Q: What does ML-r²SCAN+rVV10 with HSE06 band edges give for single-layer MoS₂ contacted by Ti₃C₂Cl₂ (remark: this method failed a lab check)?
A: The Schottky barrier Φn is 0.47 eV.